Task: estimate the ML-r²SCAN with HSE06 band edges result for F(O) in Sr2CaO3 (space group No. 164) (under the most favorable growth conditions for the defect) (remark: further charges may be stable).
Answer: formation energy with the Fermi level at midgap -1.13 eV

Q: What does ML-r²SCAN with HSE06 band edges give for v(Sr) in SrZrN2 (space group No. 129) (under the most favorable growth conditions for the defect) (remark: further charges may be stable)?
A: The formation energy with the Fermi level at midgap is 3.36 eV.

Q: What does an ML model of the study of a defect (r²SCAN, against HSE06's band edges, with one trapped carrier's self-interaction removed) give for Sc(Hf) in Hf2SnO6 (space group No. 60) (remark: further charges may be stable)?
A: The defect formation energy for a midgap Fermi level, minimized over the allowed atomic chemical potentials is 0.30 eV.

Q: What does an ML model of the study of a defect (r²SCAN, against HSE06's band edges) give for Na on Hg's site in Hg2V2O7 (space group C2/c) (remark: further charges may be stable)?
A: The defect formation energy for a midgap Fermi level, minimized over the allowed atomic chemical potentials is 0.71 eV.

Q: What does an ML model of the study of a defect (r²SCAN, against HSE06's band edges, with one trapped carrier's self-interaction removed) give for Cl(i) in CsK5F6 (space group No. 12) (remark: further charges may be stable)?
A: The defect formation energy for a midgap Fermi level, minimized over the allowed atomic chemical potentials is 1.94 eV.

Task: estimate the ML-r²SCAN+rVV10 with HSE06 band edges result for Ge(As) in GeAs4Se7 (space group No. 11) (under the most favorable growth conditions for the defect) (remark: further charges may be stable).
Answer: formation energy with the Fermi level at midgap 0.09 eV

Q: What does an ML model of the study of a defect (r²SCAN, against HSE06's band edges) give for H(i) in YTaO4 (space group No. 15) (remark: further charges may be stable)?
A: The defect formation energy for a midgap Fermi level, minimized over the allowed atomic chemical potentials is 0.99 eV.

Q: What does ML-r²SCAN with HSE06 band edges give for Zn(As) in CaAs10 (space group No. 36) (under the most favorable growth conditions for the defect) (remark: further charges may be stable)?
A: The formation energy with the Fermi level at midgap is 1.29 eV.